All results below come from a machine-learned surrogate that estimates what the named method would give; none is a calculation or measurement. Some random noise has been added.

System: B at a site normally held by Si where K meets Si(111) (remark: an idealized interface); functional: ML-r2SCAN; interface segregation energy (referenced to the dopant inside the semiconductor, negative if the best interface site attracts it): -0.4 eV.
We report the ML-r2SCAN relaxed separation work (lower of the values for leaving the impurity on the film or on the substrate) for TiN(001) deposited over Zr at 11.9 atoms per nm² on rock salt-type TaN(110) (remark: not checked against measurements) as about 1.6 J/m2.
Here the interfacial work of separation for Pd(111) deposited over an amount of C equivalent to 1/2 ML on MoC(10-10) (tungsten carbide structure) (remark: not checked against measurements) is given by ML-r2SCAN as 2.69 J/m2.
For reference, the ML-r2SCAN+rVV10 relaxed separation work for W(110)/ZrO2(110) (polar orthorhombic hafnia structure) with C at 1/3 monolayer coverage between film and substrate (remark: this method failed a lab check: a work of adhesion's change between two substrates) is 1.6 J/m².
